Estimates from a network trained on simulations for possibly hypothetical materials:

With an ML model of the study of a defect (r2SCAN+rVV10, against HSE06's band edges), we obtain for an interstitial H atom (H$_{i}$) in monoclinic silicon monoselenide in #14 (remark: further charges may be stable) a defect's formation energy in mid-gap, under the growth that favours it of 1.5 eV.
With ML-r2SCAN+rVV10 with HSE06 band edges, we obtain for a Ba substitutional on Er (Ba$_{Er}$) in cubic Cs$_2$NaErCl$_6$ in #225 (in the growth limit that most favours this defect) (remark: further charges may be stable) a formation energy with Fermi level in mid gap of 0.4 eV.
With ML-r2SCAN with HSE06 band edges, we obtain for an interstitial H atom (H$_{i}$) in rhombohedral Co$_2$Ge$_3$S$_3$ in #148 (in the growth limit that most favours this defect) (remark: further charges may be stable) a formation energy with Fermi level in mid gap of 1.5 eV.
With ML-r2SCAN+rVV10 with HSE06 band edges, we obtain for an Ag-site vacancy (V$_{Ag}$) in orthorhombic TlAgSe in #62 (in the growth limit that most favours this defect) (remark: further charges may be stable) a formation energy with Fermi level in mid gap of 0.0 eV.
Calculations on a Ni substitutional on Nb (Ni$_{Nb}$) in cubic Li$_3$NbS$_4$ in #215 (in the growth limit that most favours this defect) with ML-r2SCAN+rVV10 with HSE06 band edges (remark: further charges may be stable) yield a formation energy with Fermi level in mid gap of 2.6 eV.
Calculations on a N substitutional on Te (N$_{Te}$) in monoclinic strontium tellurate in #14 (in the growth limit that most favours this defect) with ML-r2SCAN with HSE06 band edges (remark: further charges may be stable) yield a formation energy with Fermi level in mid gap of 5.8 eV.
With ML-r2SCAN with HSE06 band edges, we obtain for Nb on Ba's site in BaAgPO4 in Pnma (in the growth that favours it most) (remark: further charges may be stable) a formation energy with Fermi level in mid gap of 4.5 eV.
With an ML model of the study of a defect (r2SCAN+rVV10, against HSE06's band edges), we obtain for a H interstitial in B₃N₃TeZn in P3̄ (remark: further charges may be stable) a defect's formation energy in mid-gap, under the growth that favours it of 1.6 eV.
Calculations on a Ca substitutional on Zr (Ca$_{Zr}$) in orthorhombic magnesium zirconate in #62 (in the growth limit that most favours this defect) with ML-r2SCAN with HSE06 band edges (remark: further charges may be stable) yield a formation energy with Fermi level in mid gap of 0.3 eV.
Calculations on interstitial Ni in MgAl2SiO6 in Pbca with an ML model of the study of a defect (r2SCAN, against HSE06's band edges) (remark: further charges may be stable) yield a defect's formation energy in mid-gap, under the growth that favours it of 2.9 eV.
With ML-r2SCAN+rVV10 with HSE06 band edges, we obtain for a Sb substitutional on Se (Sb$_{Se}$) in triclinic GaSi$_4$Te$_2$Mo$_2$Se$_8$ in #2 (in the growth limit that most favours this defect) (remark: further charges may be stable) a formation energy with Fermi level in mid gap of 1.1 eV.
Calculations on a F substitutional on Te (F$_{Te}$) in tetragonal digallium pentatelluride in #87 (in the growth limit that most favours this defect) with ML-r2SCAN+rVV10 with HSE06 band edges (remark: further charges may be stable) yield a formation energy with Fermi level in mid gap of 1.5 eV.
Calculations on a Si substitutional on Ga (Si$_{Ga}$) in monoclinic strontium gallate in #14 (in the growth limit that most favours this defect) with ML-r2SCAN with HSE06 band edges (remark: further charges may be stable) yield a formation energy with Fermi level in mid gap of -0.9 eV.
With ML-r2SCAN with HSE06 band edges, we obtain for Tb on In's site in CuHg2InS4 in Pmn21 (in the growth that favours it most) (remark: further charges may be stable) a formation energy with Fermi level in mid gap of 0.8 eV.
Calculations on an interstitial Na atom (Na$_{i}$) in tetragonal ZnIn$_2$SnAs$_4$ in #121 with an ML model of the study of a defect (r2SCAN+rVV10, against HSE06's band edges) (remark: further charges may be stable) yield a defect's formation energy in mid-gap, under the growth that favours it of 0.6 eV.
Calculations on a N substitutional on O (N$_{O}$) in xenotime erbium phosphate (in the growth limit that most favours this defect) with ML-r2SCAN with HSE06 band edges (remark: further charges may be stable) yield a formation energy with Fermi level in mid gap of 1.1 eV.
With an ML model of the study of a defect (r2SCAN, against HSE06's band edges), we obtain for a Sb substitutional on S (Sb$_{S}$) in orthorhombic ordered GeSe$_{0.75}$S$_{0.25}$ in #31 (remark: further charges may be stable) a defect's formation energy in mid-gap, under the growth that favours it of 0.5 eV.
With ML-r2SCAN with HSE06 band edges, we obtain for a Mn self-interstitial (Mn$_{i}$) in trigonal Sr$_7$Mn$_4$ZnPd$_{12}$F$_{48}$ in #157 (in the growth limit that most favours this defect) (remark: further charges may be stable) a formation energy with Fermi level in mid gap of 2.3 eV.
With an ML model of the study of a defect (r2SCAN+rVV10, against HSE06's band edges), we obtain for an interstitial Na atom (Na$_{i}$) in monoclinic Ac$_2$Se$_3$ in #12 (remark: further charges may be stable) a defect's formation energy in mid-gap, under the growth that favours it of -0.6 eV.
Calculations on Ti on Ta's site in CaAlTaO5 in C2/c (in the growth that favours it most) with ML-r2SCAN with HSE06 band edges (remark: further charges may be stable) yield a formation energy with Fermi level in mid gap of 0.3 eV.
Calculations on a Mg-site vacancy (V$_{Mg}$) in trigonal Li$_2$MgSe$_2$ in #156 (in the growth limit that most favours this defect) with ML-r2SCAN+rVV10 with HSE06 band edges (remark: further charges may be stable) yield a formation energy with Fermi level in mid gap of 0.8 eV.
With ML-r2SCAN with HSE06 band edges, we obtain for a Co substitutional on Ge (Co$_{Ge}$) in monoclinic ordered Ge$_{0.3125}$Si$_{0.6875}$ in #8 (in the growth limit that most favours this defect) (remark: further charges may be stable) a formation energy with Fermi level in mid gap of 2.7 eV.
Calculations on an interstitial Si atom (Si$_{i}$) in monoclinic Pb$_3$TiO$_5$ in #4 with an ML model of the study of a defect (r2SCAN, against HSE06's band edges) (remark: further charges may be stable) yield a defect's formation energy in mid-gap, under the growth that favours it of 2.7 eV.
With ML-r2SCAN with HSE06 band edges, we obtain for a Ti self-interstitial (Ti$_{i}$) in triclinic ordered Zr$_{0.5}$Ti$_{0.5}$S$_2$ in #2 (in the growth limit that most favours this defect) (remark: further charges may be stable) a formation energy with Fermi level in mid gap of -0.9 eV.